Estimates from a network trained on simulations for possibly hypothetical materials (not calculations)

| compound | symmetry | case | functional | remark | result |
|---|---|---|---|---|---|
| interface of BaSnO3 with YLuO3, (001) orientation, at the in-plane lattice constant of KTaO3 | - | - | an ML model of a dielectric-dependent hybrid with spin–orbit coupling | this method failed a lab check | conduction band offset of YLuO3 with respect to BaSnO3 3.85 eV |
| interface of In0.5Al0.0625Ga0.4375As with InAs, (110) orientation, at the in-plane lattice constant of InP | - | - | ML-HSE06 with spin–orbit coupling | this method failed a lab check | conduction band offset of InAs with respect to In0.5Al0.0625Ga0.4375As -0.15 eV |
| largely disordered ReTl/a-HfSiO4 interface | - | - | ML-r2SCAN | a learned potential made the glass | unrelaxed work of adhesion 0.42 J m⁻² |
| amorphous Al0.9Tm0.1O1.5 on Si | - | - | ML-r²SCAN with hybrid band edges | a learned potential made the glass; this method failed a lab check; 4f levels left out | conduction band offset of Al0.9Tm0.1O1.5 with respect to Si 1.59 eV |
| Ca/c-BN(110) | - | - | ML-r²SCAN with HSE06 band edges | this method failed a lab check | n-type SBH 2.15 eV |
| melt-quenched amorphous P0.82Te0.11As0.07 | - | - | ML-r²SCAN+rVV10 | a learned potential made the glass | modulus of elasticity 29.1 GPa |
| Rh2AuIn3 | Pn-3m | - | ML-r²SCAN+rVV10 | - | rigidity modulus 28.4 GPa |
| Nb2Ge2Bi7O4 | P4/mmm | (102) surface | an ML model of the study of adsorption in HSE06 (starting from r²SCAN's structures) | - | adsorption energy E_ads of S at the HSE06 level -1.03 eV |
| ZnZrN2 | R-3m | - | ML-r2SCAN | - | mh 0.55 m_0 |
| AgIn2PS2 | I-4m2 | Cl dopant on a S site | ML-r²SCAN with HSE06 band edges | further charges may be stable | acceptor level (-1/0) above Ev 1.33 eV |
| film of cubic Au(100) on tetragonal CuBS2(103) | - | - | ML-r²SCAN+rVV10 with HSE06 band edges | this method failed a lab check | n-type SBH 1.60 eV |
| amorphous As46Ge20Te34 | - | - | ML-r2SCAN | a learned potential made the glass | DC dielectric constant 20.0 |
| Ti2AgBi3O9 | P-1 | (010) surface | ML-r2SCAN | - | valence band maximum below the vacuum level 5.28 eV |
| RaMnP2O7 | Pccn | - | ML-r²SCAN+U | - | electron effective mass m* 0.48 m_0 |
| monolayer InSe on Pb(100) | - | - | ML-r²SCAN+rVV10 | - | rigid work of separation 0.30 J m⁻² |
| film of monoclinic Co2Al9(101) on trigonal SiO2(01-11) | - | - | ML-r²SCAN+rVV10 with HSE06 band edges | this method failed a lab check | n-type SBH 2.94 eV |
| interface of In0.125Al0.625Ga0.25As with AlxGa1−xAs (x = 0.75), (001) orientation, at the in-plane lattice constant of GaAs0.875Sb0.125 | - | - | ML-HSE06 with spin–orbit coupling | this method failed a lab check | valence band offset of In0.125Al0.625Ga0.25As with respect to Al0.75Ga0.25As 0.06 eV |
| Pt2Pd4SnGe3 | P-4m2 | - | ML-r2SCAN | - | plasma frequency 5.02 eV |
| K2SrF4 | I4/mmm | - | ML-r2SCAN | - | estimated VBM–CBM gap 6.53 eV |
| TiC(100) contact to GaSe monolayer | - | - | ML-r²SCAN+rVV10 | - | rigid work of separation 0.40 J m⁻² |
| CuMgPO4 | Cmcm | (111) surface, from the bulk band edges | ML-r2SCAN | - | valence band maximum below the vacuum level 4.78 eV |
| ErZn12 on N-terminated diamond(001) | - | - | ML-r²SCAN with HSE06 band edges | this method failed a lab check; 4f levels left out | n-type SBH 3.35 eV |
| Hg0.625Cd0.375Se/ZnSe0.125Te0.875 on ZnTe(001) | - | - | ML-HSE06 with spin–orbit coupling | this method failed a lab check | valence band offset of Hg0.625Cd0.375Se with respect to ZnSe0.125Te0.875 -0.29 eV |
| YH2 on SiGe(110) | - | - | ML-r2SCAN | - | areal energy density of the interface 0.35 J m⁻² |
| NaCaSi3N5 | P2_1 | - | ML-r2SCAN | - | estimated VBM–CBM gap 4.13 eV |
| Al2Ag12Ga5(10-11) | R-3m | - | ML-r2SCAN | - | E_surf 0.78 J m⁻² |
| Sc12Mn2B3Se13 | P-3 | - | ML-HSE06 | - | estimated VBM–CBM gap 0.00 eV |
| Cs2AgAlF6 | Fm-3m | - | ML-r²SCAN+rVV10 | - | E_form -3.10 eV atom⁻¹ |
| Hf5Rh6Au | Immm | - | ML-r2SCAN | - | plasma frequency 3.50 eV |
| NaGePS4(100) | Pna2_1 | from the bulk band edges | ML-HSE06 | - | valence band maximum below the vacuum level 6.18 eV |
| tetragonal ZnSnSb2(101)/cubic LiF(100) interface, lattice match 2 | - | - | ML-r²SCAN+rVV10 with HSE06 band edges | - | valence band offset of ZnSnSb2 with respect to LiF 5.23 eV |
| melt-quenched amorphous Se0.51Ge0.22Ta0.17Ag0.1 | - | - | ML-r²SCAN+rVV10 | a learned potential made the glass | modulus of elasticity 37.9 GPa |